These calculated values have been blurred a little, so none is exact

Crystal	Symmetry	Case	Functional	Remark	Result
baddeleyite-type HfO2	-	substitutional Ti impurity at the Hf site next to an O vacancy (TiHf–VO)	approximate HSE06	-	(-/0) charge transition level above the VBM 5.12 eV
4H-SiC	P63mc	substitutional B impurity at the C site next to a substitutional B impurity at the C site (BC–BC)	approximate HSE06	-	pair binding energy (positive means attraction) for neutral defects 0.91 eV
beta-Si3N4	-	Si vacancy next to an interstitial H atom (V_{Si}–H_{i})	approximate HSE06	the host may rearrange around v_Si–H_i(0); v_Si can rearrange into a lower defect	pair binding energy (positive means attraction) for neutral defects 5.83 eV
sapphire (Al2O3)	-	substitutional Ge impurity at the Al site next to a substitutional Y impurity at the Al site (GeAl–YAl)	approximate HSE06	Ge_Al–Y_Al(-3) may not be converged; some electrons of Ge_Al–Y_Al(-3) may be the host's own; some electrons of Ge_Al(-3) may be the host's own	pair binding energy (positive means attraction) for (Ge_{Al}-Y_{Al})^3- formed from Ge_{Al}^3- + Y_{Al}^0 1.24 eV
ZnO	P63mc	K migration by the interstitial mechanism, wurtzite, charge +1	approximate r2SCAN	-	migration energy in the (0 0 1) plane 0.41 eV
BN	F-43m	vacancy-assisted diffusion of substitutional Y on B sites, zinc-blende, 3- charge state	approximate HSE06	-	ΔE_m for 3D migration 5.01 eV
SnO	P4/nmm	Sb interstitial migration, tetragonal, 1+ charge state	approximate r2SCAN	-	migration energy in the (0 0 1) plane 0.69 eV
HfZrO4	Pc	substitutional Ga impurity at the Hf site next to a substitutional Sc impurity at the Hf site (GaHf–ScHf), compositionally ordered alloy	approximate HSE06	-	pair binding energy (positive means attraction) for Fermi level in the middle of the gap -0.36 eV
alpha-quartz SiO2	P3221	substitutional C impurity at the O site next to a substitutional Zr impurity at the Si site (CO–ZrSi)	approximate HSE06	C_O–Zr_Si(+4) has rearranged away from the named sites; C_O–Zr_Si(+4) may not be converged; the host may rearrange around C_O–Zr_Si(+4); a lower state of C_O–Zr_Si(+4) may be missing	pair binding energy (positive means attraction) for (C_{O}-Zr_{Si})^4+ formed from C_{O}^2+ + Zr_{Si}^0 + 2 h⁺ 2.75 eV
Si	-	In substitutional next to a Sn substitutional (InSi–SnSi)	approximate HSE06	-	pair binding energy (positive means attraction) for neutral defects -0.32 eV
MgO	Fm-3m	F on O's site next to a vacancy of Mg	approximate HSE06	-	(-/0) charge transition level above the VBM 1.47 eV
ZnTe	-	vacancy-assisted diffusion of substitutional P on Te sites, 1- charge state	approximate r2SCAN	-	ΔE_m for 3D migration 2.1 eV
GaN	-	substitutional Sc impurity at the Ga site next to an interstitial F atom (Sc_{Ga}–F_{i})	approximate HSE06	Sc_Ga–F_i can rearrange into a lower defect; F_i can rearrange into a lower defect	pair binding energy (positive means attraction) for neutral defects 0.46 eV
WS2	P63/mmc	Ge interstitial migration, bulk 2H, 2+ charge state	approximate r2SCAN	r2SCAN's barrier changed by -0.18 eV from the smaller supercell to the larger, so it may not be converged in the cell's size	migration energy in the (0 0 1) plane 1.22 eV
LaAlO3	R-3c	Fe interstitial migration, rhombohedral, neutral charge state	approximate HSE06	At the highest saddle the closed shell isn't the lowest electronic state; If the spin changes on the way, to 2 unpaired electrons, the barrier in r2SCAN could be as low as 1.96 eV; If the spin changes on the way, to 2 unpaired electrons, the barrier in HSE06 could be as low as 1.80 eV	ΔE_m for 3D migration 2.33 eV
wurtzite AlN	P63mc	Sc on Al's site next to a vacancy of N	approximate HSE06	-	(-/0) charge transition level above the VBM 4.18 eV
β-Ga2O3	C2/m	substitutional Hf impurity at the Ga site next to a substitutional N impurity at the O site (HfGa–NO)	approximate HSE06	-	pair binding energy (positive means attraction) for (Hf_{Ga}-N_{O})^2+ formed from Hf_{Ga}^+ + N_{O}^+ -0.68 eV
InGaAs2	P-4m2	Ca migration by the interstitial mechanism, ordered zinc-blende, charge +2	approximate r2SCAN	-	migration energy in the (0 0 1) plane 1.16 eV
InGaZnO4	P2/m	substitutional Al impurity at the Ga site next to an interstitial H atom (Al_{Ga}–H_{i}), compositionally ordered alloy	approximate HSE06	-	pair binding energy (positive means attraction) for neutral defects 0.78 eV
fluorite CaF2	-	substitutional Y impurity at the Ca site next to an interstitial H atom (Y_{Ca}–H_{i})	approximate HSE06	the host may rearrange around Y_Ca–H_i(-2); the host may rearrange around Y_Ca(-1)	pair binding energy (positive means attraction) for (Y_{Ca}-H_{i})^2- formed from Y_{Ca}^- + H_{i}^- -0.27 eV
monoclinic ZrO2	-	substitutional Al impurity at the Zr site next to a substitutional Cl impurity at the O site (AlZr–ClO)	approximate HSE06	the host may rearrange around Al_Zr–Cl_O(+4); the host may rearrange around Al_Zr(+1); the host may rearrange around Cl_O(+3)	pair binding energy (positive means attraction) for (Al_{Zr}-Cl_{O})^4+ formed from Al_{Zr}^+ + Cl_{O}^3+ 1.75 eV
rutile SnO2	P42/mnm	substitutional In impurity at the Sn site next to a substitutional In impurity at the Sn site (InSn–InSn)	approximate HSE06	-	(2-/-) charge transition level above the VBM 0.86 eV
TiO2	I41/amd	Ta interstitial migration, anatase, 5+ charge state	approximate HSE06	In r2SCAN a form with the displaced host atom further from the guest, or the host further rearranged, lies up to 0.3 eV below the lowest compact form	ΔE_m for 3D migration 2.08 eV
zinc-blende ZnSe	F-43m	Cl on Se's site next to Cl on Se's site	approximate HSE06	-	pair binding energy (positive means attraction) for Fermi level at the valence band maximum -0.37 eV